Machine-learning estimates, not calculations

compound  functional  remark  work of separation [J/m^2]
body-centered cubic Na (110) on a hexagonal MgB2 (10-11) substrate  surrogate r2SCAN+rVV10  -  1
TiN (001)/Si-ended W5Si3 (110) stack  surrogate r2SCAN+rVV10  this method has passed no lab check, and failed one on pairs that react  1.4